Estimates for ideal, clean interfaces

SrZnO₂(001) covered by Pd₂Si(0001)
functional: ML-r2SCAN+rVV10
remark: this method failed a lab check: work of separation
work of interfacial separation: 1.8 J m⁻²

P4/mmm Sr2Nb5O9(001) on I4/mcm W2B(211)
functional: ML-r2SCAN+rVV10
work of interfacial separation: 2.1 J m⁻²